Estimates, from a fitted model

For each compound: ML-estimated heat conductivity [W/(cm K)]; ML-estimated polycrystalline shear modulus [GPa]
thallium(I) orthovanadate is 0.0096, 10.3
ZnSnP1.17As0.83 is 0.0330, 36.9
Ga₂Ni₃O₁₂Ti₃ is 0.0360, 81
H₈In₂Mn₃O₁₆S₂ is 0.0188, 26.4
Al₆Ge₃O₁₇Zn₂ is 0.051, 81
Na(FeLa3)4 [Im-3] is 0.0073, 13.8
Ag₂BaO₄Sn is 0.0163, 24.7
SnBr₃.₇₆Cl₀.₂₄ is 0.0057, 4.33